ML estimates for known or invented materials (not first-principles results)

ML-r²SCAN+rVV10 predicts that the hexagonal ZrB2(0001)/tetragonal Ba2OTe(001) interface (remark: this method failed a lab check) has a work of separation (WoS) of 1.03 J m⁻².
ML-r2SCAN meta-GGA predicts that Mg2Sc6ZnNi3Pd4 (#191) has an ω_p of 3.11 eV.
ML-r2SCAN meta-GGA predicts that amorphous SiO2/HfO2 with an oxide layer of 75% P and 25% Ac (remark: a learned potential made the glass; this method failed a lab check; the HfO2 is largely crystalline) has a ΔV_th of -0.536 V.
an ML model of a learned potential predicts that amorphous Mg83Ta17 oxide has a mass density (ρ) of 4.43 g/cm³.
ML-r²SCAN, quasi-harmonic to first order predicts that Ba2GeN2 (#135) has an average linear CTE at 300 K (r2SCAN) of 14.3 10⁻⁶/K.
ML-r²SCAN+rVV10 with HSE06 band edges predicts that the single-layer PdS2/Pt(111) interface (remark: this method failed a lab check) has an n-SBH of 0.79 eV.
ML-r²SCAN, from the Fermi surface gives MgCr2Si6 (#71) an average plasma frequency of 2.09 eV.
ML-r²SCAN+rVV10 gives Sc2HfSb3 (#139) an ω_p of 3.92 eV.